Estimates for ideal, clean interfaces

Formula	Theory	Remark	Ideal work of separation (W_sep) [J/m^2]
AuSn4(010) deposited on Mg2NF(001)	ML-predicted r2SCAN+rVV10	this method failed a lab check: work of separation	0.73
Pm-3m SrTl(111) on Im-3m Li(111)	ML-predicted r2SCAN+rVV10	-	1.33